Estimates, from a fitted model

# ML-estimated high-frequency dielectric constant; ML-estimated α_L [10⁻⁶ K⁻¹]; ML-estimated static dielectric constant; ML-estimated band gap [eV]
N₆Na₃O₁₂Ru, 2.85, 28.8, 6.0, 2.36
Nb₃ZnBr₁₇ (niobium zinc bromide), 4.66, 31.0, 6.7, 2.14
Al₀.₇₆Ga₀.₂₄N (aluminum gallium nitride) (space group P6₃mc), 4.34, 4.0, 9.1, 5.23
DyNb₃O₆ (dysprosium niobium oxide), 8.0, 7.4, 16.2, 1.22
Na₄MnCl₆ (sodium manganese chloride), 2.60, 30.5, 6.3, 5.09
Rh0.8B0.2F3 (space group Pnma), 3.35, 16.2, 5.1, 2.56
Cd2.87In0.13As2, 15.2, 14.0, 23.3, 0.38
LuScO3, 4.16, 8.6, 24.1, 5.90